{"compound": "FeCrO4H2", "space_group": "R3m", "method": "ML-r2SCAN+rVV10", "hole effective mass [m_0]": 5.6}